crystal & symmetry & system & theory & remark & result \\
\hline
BaCdS$_{4}$Zn$_{2}$ & I$\bar{4}$2m, no. 121 & single Cd ↔ Ba site swap, charge: 0 & ML-r2SCAN & - & energy to exchange two nearby atoms 1.75 eV \\
amorphous silicon barium boron oxide (Si$_{0.66}$Ba$_{0.24}$B$_{0.1}$O$_{1.71}$) & - & - & ML-r2SCAN+rVV10 & a learned potential made the glass & density 3.21 g/cm³ \\
Al$_{0.3125}$Ga$_{0.6875}$As$_{0.4375}$P$_{0.5625}$/In$_{0.5}$Al$_{0.375}$Ga$_{0.125}$As$_{0.9375}$P$_{0.0625}$ heterojunction, pseudomorphic on GaAs(001) & - & - & ML-HSE06 + SOC & this method failed a lab check & electron barrier from the first layer into the second -0.18 eV \\
RhPb$_{2}$–Ge(110) interface & - & - & ML-r2SCAN & - & interface energy 0.43 J/m² \\
AsAuO$_{8}$P$_{2}$ & C2/m, no. 12 & - & ML-r2SCAN & - & estimated band gap 1.87 eV \\
largely disordered MgSr/a-Al$_{2}$O$_{3}$ gate stack & - & - & ML-r2SCAN & a learned potential made the glass; this method failed a lab check & effective work function 3.15 eV \\
single-layer GaTe contacted by Pb(100) & - & - & ML-r2SCAN+rVV10 with HSE06 band edges & this method failed a lab check & electron barrier 0.49 eV \\
lanthanum niobate & C2/c, no. 15 & titanium atom occupying a niobium lattice site, in the growth that favours it most & ML-r2SCAN with HSE06 band edges & further charges may be stable & formation energy with Fermi level in mid gap -0.43 eV \\
CuIr$_{2}$MgSc$_{4}$ & R$\bar{3}$m, no. 166 & - & ML-r2SCAN & - & shear modulus 40.0 GPa \\
BHf$_{4}$N$_{3}$(110) surface & Pm$\bar{3}$m, no. 221 & - & ML-RPBE & - & adsorption energy of N by RPBE -1.02 eV \\
IrLu$_{2}$Zn & P4/mmm, no. 123 & - & ML-r2SCAN & - & shear modulus 51 GPa \\
Li$_{2}$Se$_{4}$SiZn(100) surface & I$\bar{4}$, no. 82 & - & ML-r2SCAN+rVV10 & - & surface energy 0.65 J/m2 \\
YGaTiO5 & Pbam & Ti migration by the interstitial mechanism, charge: 1, path: the easiest & ML-HSE06 on a learned potential's paths & - & migration barrier 1.28 eV \\
Al$_{2}$CoSe$_{4}$ & P3m1, no. 156 & - & ML-r2SCAN & without LO-TO splitting & highest zone-center phonon frequency 447 cm-1 \\
amorphous lanthanum hafnium silicon oxide (La$_{0.55}$Hf$_{0.35}$Si$_{0.1}$O$_{1.725}$) & - & - & ML-r2SCAN with HSE06's shift & a learned potential made the glass; this method failed a lab check & estimated Tauc gap 5.49 eV \\
CuGaSe$_{4}$Si & I$\bar{4}$, no. 82 & - & ML-r2SCAN & - & estimated band gap 1.88 eV \\
CaRh$_{6}$Si$_{4}$ & P6/mmm, no. 191 & - & ML-r2SCAN, quasi-harmonic to first order & - & mean linear thermal expansion at 300 K by r2SCAN 8.3 10⁻⁶/K \\
hexagonal Ta$_{3}$AlC$_{2}$(0001) on top of orthorhombic BaZnOS(010) & - & - & ML-r2SCAN+rVV10 & this method failed a lab check & work of separation 1.73 J/m² \\
MoNb$_{5}$TeTh(10$\bar{1}$4) surface & P$\bar{3}$m1, no. 164 & - & ML-r2SCAN & - & adsorption energy of H by r2SCAN -1.05 eV \\
AgBaCuSi & R3m, no. 160 & - & ML-r2SCAN+rVV10 & - & formation energy -0.24 eV/atom \\
KNaTeOF4 & P4/mbm & - & ML-HSE06 & - & estimated band gap 6.04 eV \\
HgRb$_{2}$Sn & R3, no. 146 & - & ML-r2SCAN, quasi-harmonic to first order & - & mean linear thermal expansion at 300 K by r2SCAN 29.7 10⁻⁶/K \\
Ca$_{16}$O$_{48}$PSn$_{15}$ & Fmm2, no. 42 & - & ML-r2SCAN & - & shear modulus 79 GPa \\
Pnma Ni2Si(001) on Pnma ScAlO3(100) & - & - & ML-r2SCAN+rVV10 & this method failed a lab check & work of separation 1.64 J/m² \\
Mg5Al3 & P63/mcm & - & ML-HSE06 & - & estimated band gap 0.00 eV \\
face-centered cubic Ag(110) on top of cubic FeSi(110) & - & - & ML-r2SCAN+rVV10 & this method failed a lab check & work of separation 2.47 J/m² \\
Ni$_{6}$Sc$_{5}$Zr & Cmmm, no. 65 & - & ML-r2SCAN & - & shear modulus 47.6 GPa \\
CaI$_{4}$LiNa & C2/c, no. 15 & - & ML-r2SCAN & - & formation energy -1.60 eV/atom \\
amorphous Sc47As39Al14 oxynitride with 20% N & - & - & ML-r2SCAN & a learned potential made the glass & formation energy -2.53 eV/atom \\
Li2TaVO6 & R3 & O vacancy & ML-HSE06 & further charges may be stable & transition level above valence band (+1/0) 3.78 eV \\
Pd$_{2}$Ga–ZnTe(001) interface & - & - & ML-r2SCAN with HSE06 band edges & this method failed a lab check & electron barrier 1.28 eV \\
EuGe$_{2}$O$_{10}$Sc$_{3}$ & C2, no. 5 & - & ML-HSE06 & - & estimated band gap 3.54 eV \\